Machine-learning estimates, not calculations

ML-r²SCAN+rVV10 run on Zn(0001)/rock salt-type TaC(001) (remark: this method has passed no lab check, and failed one on pairs that react) finished: interfacial work of separation = 1.4 J/m²
ML-r²SCAN+rVV10 run on NiAl(110)/TaN-terminated ε-Fe2N-type Ta2N(10−11) (remark: this method has passed no lab check, and failed one on pairs that react) finished: interfacial work of separation = 2.6 J/m²
ML-r²SCAN+rVV10 run on ZrTe(10-11) (P-6m2)/SiS2(010) (Ibam) (remark: this method failed a lab check: work of separation) finished: interfacial work of separation = 1 J/m²
ML-r²SCAN+rVV10 run on Th(111) (Fm-3m)/BaB2Se6(001) (Cmce) (remark: this method failed a lab check: work of separation) finished: interfacial work of separation = 2.6 J/m²
ML-r²SCAN+rVV10 run on LaNi2(111) (Fd-3m)/Cs2HgO2(001) (I4/mmm) (remark: this method failed a lab check: work of separation) finished: interfacial work of separation = 0.8 J/m²
ML-r²SCAN+rVV10 run on MoGe2(101) (Pnma)/Cs2ZrCl6(100) (Fm-3m) (remark: this method failed a lab check: work of separation) finished: interfacial work of separation = 0.3 J/m²
ML-r²SCAN+rVV10 run on RuAl(111) (Pm-3m)/MnAs(10-11) (P6_3/mmc) finished: interfacial work of separation = 3.5 J/m²
ML-r²SCAN+rVV10 run on P63mc CdBr2(0001) on F-43m GaP(111)B finished: interfacial work of separation = 0.3 J/m²
ML-r²SCAN+rVV10 run on Fe(110)/ZrO2-terminated cubic perovskite-type BaZrO3(001) (remark: this method failed a lab check: a work of adhesion's change between two substrates) finished: interfacial work of separation = 1.6 J/m²
ML-r²SCAN+rVV10 run on Mo2C(101) (Pbcn)/ZnAl2S4(111) (Fd-3m) (remark: this method failed a lab check: work of separation) finished: interfacial work of separation = 2.6 J/m²
ML-r²SCAN+rVV10 run on Nb(100) (Im-3m)/PtF4(010) (Fdd2) (remark: this method failed a lab check: work of separation) finished: interfacial work of separation = 6.1 J/m²
ML-r²SCAN+rVV10 run on ScB12(100) (Fm-3m)/ZnGeN2(010) (Pna2_1) (remark: this method failed a lab check: work of separation) finished: interfacial work of separation = 3.5 J/m²
ML-r²SCAN+rVV10 run on RbF(100) (Fm-3m)/CaCN2(01-12) (R-3m) finished: interfacial work of separation = 0.4 J/m²
ML-r²SCAN+rVV10 run on Fm-3m GdSb(100) on Pm-3n Mo3Ge(100) finished: interfacial work of separation = 2.7 J/m²
ML-r²SCAN+rVV10 run on LiGa(111) (Fd-3m)/ScB12(111) (Fm-3m) finished: interfacial work of separation = 2.6 J/m²
ML-r²SCAN+rVV10 run on RuAl(100) (Pm-3m)/Rb2PtCl6(110) (Fm-3m) (remark: this method failed a lab check: work of separation) finished: interfacial work of separation = 1.6 J/m²